formula & theory & valence offset (film less substrate) [eV] \\
\hline
P63/mmc Na3P(10-10) on F-43m ZnS(110), fit 2 & ML-r2SCAN+rVV10 with HSE06 band edges & 1.8 \\
cubic AgBr(100)/tetragonal SnO2(101) heterojunction & ML-r2SCAN+rVV10 with HSE06 band edges & 2.1 \\
cubic CaS(100)/SiO2(100) (P41212) heterojunction, lattice match 2 & ML-r2SCAN+rVV10 with HSE06 band edges & 2.4 \\
Pmc21 ScAlN2(100) [wurtzite (11-20)] on P4mm BaTiO3(100) & ML-r2SCAN+rVV10 with HSE06 band edges & 1.5 \\
monoclinic Ag2SiS3(10-1)/trigonal CaMg2Sb2(0001) heterojunction & ML-r2SCAN+rVV10 with HSE06 band edges & -1.6 \\
Pnma GeSe(100) on R-3m SnSb2Te4(0001) & ML-r2SCAN+rVV10 with HSE06 band edges & -0.1 \\
tetragonal CdZnTe2(100) [zincblende (110)]/hexagonal WS2(0001) heterojunction & ML-r2SCAN+rVV10 with HSE06 band edges & 0.1 \\
cubic LiBr(100)/rhombohedral SrCN2(01-12) heterojunction & ML-r2SCAN+rVV10 with HSE06 band edges & -0.8 \\